Estimates, from a fitted model

# ML-estimated Young's modulus [GPa]; ML-estimated bulk modulus [GPa]
Co1.22Pb0.78 100 104
TaGa3Ni6 180 183
Ga0.98Ge0.02Fe3N 330 233
Ag0.7Ta0.3C 120 100
cubic Ti0.852Nd0.148O1.926 [Fm-3m, No. 225] 200 171
Cr2.94Al0.06Si 340 176
Li3Mn3Al4F21 100 83
Co3GaC 240 206
Ag2O0.95S0.05 25 75
SrH4O2 46 33.1
Ta3.5Si0.5 260 210
CeSi0.5Ge0.5 90 65
Ni4Sn5.46Sb6.54 110 87
orthorhombic Ag2Se0.9S0.1 [P2_12_12_1, No. 19] 35 65
La2C2.7987Ir0.1473 110 91
CeC3 120 92
Hf0.2C0.94Mo0.8 440 312
Nb2TlC 210 169
Y3C4 170 125
NbAsP2O8 63 29.2
Si2P2O 79 45.9
Fe3.19Ge0.81N0.86 180 176
Ti0.2Ta0.8C 524 327
Ti3AlCK 120 80
V4In5Sb 130 96
Nb5.04Fe0.25Cu2.19Al0.52 190 185
Pt0.4Ag0.6 150 166
Os(MnB)2 340 261
Hf1.9Ni2Sn1.1 200 158
BaTi4N6 240 155
Ti2Ga3C4Co 250 167
CaCr2CuO8 75 70